Within ML-r²SCAN+rVV10, SrMg₂N₂(0001) grown on Ag₃Sn(100) (remark: this method failed a lab check) is found to have a W_sep of 1.1 J/m^2.
Within ML-r²SCAN+rVV10 with HSE06 band edges, RbTbSe₂(0001) on a ZnSe(110) substrate, lattice match 2 (remark: 4f levels left out) is found to have a hole barrier from RbTbSe₂ into ZnSe of 2.6 eV.
Within ML-DFT-PBEsol, In₂(HPO₃)₃ (indium phosphite) [P6₃/m, no. 176] is found to have a G-modulus of 13 GPa.
Within ML-DFT-r2SCAN, BaAcScZrO6 [C2/m] is found to have an effective mass of holes of 2.4 m_0.
Within ML-DFT-HSE06, the (110) facet of GaAs (gallium arsenide) [F-43m, no. 216] (from the bulk band edges) is found to have an IP of 5.3 eV.
Within ML-r²SCAN with HSE06 band edges, substitutional Be on the Al site (Be_{Al}) in AlN (aluminum nitride) [P6₃mc, no. 186] (in the growth regime where the defect forms most readily) (remark: further charges may be stable) is found to have a defect formation energy E^f for a mid-gap Fermi level of 1.1 eV.
Within ML-r²SCAN+rVV10 with HSE06 band edges, Mg(0001) on top of Ti-terminated orthorhombic perovskite-type CaTiO₃(010) is found to have an n-type SBH of 0.1 eV.
UMoO₆ (uranyl molybdate) [P1, no. 1] was studied in ML-r²SCAN+U, where its high-frequency dielectric constant equals 4.4.
Within ML-DFT-HSE06, a K monovacancy (V_{K}) in KSb₃O₄Cl₂ [Amm2, no. 38] (remark: further charges may be stable) is found to have an acceptor ionization energy (-1/0) of 0.2 eV.
amorphous Ga42Ge34K24 oxide was studied in ML-r²SCAN with HSE06's shift (remark: a learned potential made the glass; this method failed a lab check), where its predicted optical band gap (Tauc) equals 3.9 eV.
Within ML-r²SCAN+rVV10, Rb₃MgCl₅ [I4/mcm, no. 140] is found to have an electron effective mass of 0.4 m_0.
Within ML-r²SCAN+rVV10 with HSE06 band edges, CdBr₂(0001) [4H polytype] contacted by Ti(10-10) (remark: this method failed a lab check) is found to have an n-type SBH of 0.4 eV.
Within ML-DFT-r2SCAN, LiHf₄Zn₂Al₁₇ [Cmmm, no. 65] is found to have a bulk modulus B0 of 102 GPa.
the IrZnIn(001) surface [Imma, no. 74] was studied in ML-DFT-r2SCAN, where its work function Φ equals 4.3 eV.
Within ML-r²SCAN with HSE06 band edges, RuB₂ in contact with 3C-SiC(110) (remark: this method failed a lab check) is found to have an n-type SBH of 0.6 eV.
Sr₂PdZn₂P₃ [P6₃/mmc, no. 194] was studied in ML-DFT-r2SCAN (remark: without LO-TO splitting), where its highest optical phonon frequency at Γ equals 318 cm⁻¹.
Within ML-r²SCAN+rVV10 with HSE06 band edges, Sn(100) on top of In₂O₃(0001) (corundum type) is found to have an n-type SBH of -0.5 eV.
Within ML-DFT-r2SCAN, the PaTcGe(111) surface [Pnma, no. 62] is found to have a work function Φ of 3.7 eV.
Ba₂CaBi₂MoO₉ [P-1, no. 2] was studied in ML-DFT-r2SCAN, where its predicted band-gap energy equals 2.2 eV.
Within ML-r²SCAN+rVV10, the (131) surface of CaBi2P2 [Cmcm] is found to have a work function Φ of 3.9 eV.
Within ML-DFT-r2SCAN, the Ga₂SeS₂(10-1) surface [Cc, no. 9] is found to have an IP of 6.2 eV.
Within ML-r²SCAN+rVV10 with HSE06 band edges, substitutional F on the Te site (F_{Te}) in BiSiTe₃ [R-3, no. 148] (in the growth regime where the defect forms most readily) (remark: further charges may be stable) is found to have a defect formation energy E^f for a mid-gap Fermi level of 1.4 eV.
Ba₂Y₂S₅ [P2/m, no. 10] was studied in ML-DFT-r2SCAN, where its formation energy equals -2.4 eV per atom.
Interstitial H in MgIn2SnAs4 [I-42m] was studied in ML-DFT-HSE06 (remark: further charges may be stable), where its (0/+1) donor level above the valence band equals 0.9 eV.
Pt(111) grown on TaTe₄(100) was studied in ML-r²SCAN+rVV10 (remark: this method failed a lab check), where its W_sep equals 1.6 J/m^2.
SrIn2Bi2 [Cmcm] was studied in ML-r²SCAN+rVV10, where its formation energy equals -0.4 eV per atom.
Within ML-r²SCAN+rVV10 with HSE06 band edges, Pm-3m RuAl(111) on Pnma BaCO3(100) (remark: this method failed a lab check) is found to have an n-type SBH of 2.8 eV.
Within ML-DFT-HSE06, La₂CrVN₅ [P2₁, no. 4] is found to have a predicted band-gap energy of 1.3 eV.
Within ML-DFT-r2SCAN, the elpasolite K₂NaLuF₆(110) surface (from the bulk band edges) is found to have an IP of 8.3 eV.
Within ML-r²SCAN+rVV10, Sr₂SnBi₄ [I4/mmm, no. 139] is found to have a predicted band-gap energy of 0.0 eV.
Ru solute in Al at 400 K was studied in ML-DFT-r2SCAN, where its free energy of grain boundary segregation equals -0.5 eV.
Within ML-r²SCAN+rVV10 with HSE06 band edges, Fd-3m MgRh2O4(110) on F-43m InSb(110) is found to have a hole barrier from MgRh₂O₄ into InSb of -1.3 eV.